Calculated results with some random noise added

crystal  symmetry  system  method  remark  result
theta-Al₂O₃  C2/m, no. 12  N–vacancy complex (N_{O}–V_{O})  approximate hybrid DFT (HSE06)  a lower state of N_O–v_O(+2) may be missing  double donor level (+1/+2) below Ec 5.35 eV
2H-WSe2  P63/mmc  Cl on Se's site next to a vacancy of W  approximate hybrid DFT (HSE06)  at or just beyond a band edge in HSE06  donor level (0/+1) below Ec 1.6 eV
diamond-cubic Ge  Fd-3m  As on Ge's site next to Sb on Ge's site  approximate hybrid DFT (HSE06)  -  transition level (0/+2) below Ec 0.32 eV
MgO  Fm-3m  Na on Mg's site next to a vacancy of Mg  approximate hybrid DFT (HSE06)  -  acceptor level (−1/0) below Ec 6.24 eV
α-quartz GeO₂  P3₁21, no. 152  N–N complex (N_{O}–N_{O})  approximate hybrid DFT (HSE06)  -  transition level (−2/0) below Ec 1.14 eV
4H-SiC  P63mc  As on Si's site next to interstitial O  approximate hybrid DFT (HSE06)  -  transition level (−1/+1) below Ec 0.8 eV
monoclinic HfO2  P21/c  Sc on Hf's site next to Sn on Hf's site  approximate hybrid DFT (HSE06)  -  transition level (−3/−1) below Ec 0.91 eV
cuprite (Cu₂O)  -  Mg–Mg complex (Mg_{Cu}–Mg_{Cu})  approximate hybrid DFT (HSE06)  the host may rearrange around Mg_Cu–Mg_Cu(0)  transition level (0/+2) below Ec 1.7 eV
rhombohedral LaAlO3  R-3c  vacancy of O next to a vacancy of O  approximate hybrid DFT (HSE06)  -  double donor level (+1/+2) below Ec 1.4 eV
alpha-CaF₂  -  La–O complex (La_{Ca}–O_{F})  approximate hybrid DFT (HSE06)  the host may rearrange around La_Ca–O_F(+2)  double donor level (+1/+2) below Ec 8.26 eV
wurtzite GaN  P63mc  Li on Ga's site next to Li on Ga's site  approximate hybrid DFT (HSE06)  Li_Ga–Li_Ga(-4) may not be converged  transition level (−4/−3) below Ec 0.4 eV
h-BN  P63/mmc  Be on B's site next to C on N's site  approximate hybrid DFT (HSE06)  -  double acceptor level (−2/−1) below Ec 2.09 eV
cubic Sc₂O₃  -  N–Zr complex (N_{O}–Zr_{Sc})  approximate hybrid DFT (HSE06)  -  transition level (−2/0) below Ec 0.53 eV
m-ZrO₂  -  vacancy–vacancy complex (V_{O}–V_{O})  approximate hybrid DFT (HSE06)  -  double donor level (+1/+2) below Ec 1.44 eV
GaAs  -  B–O complex (B_{Ga}–O_{As})  approximate hybrid DFT (HSE06)  B_Ga–O_As(-3) has rearranged away from the named sites  transition level (−3/−1) below Ec 0.56 eV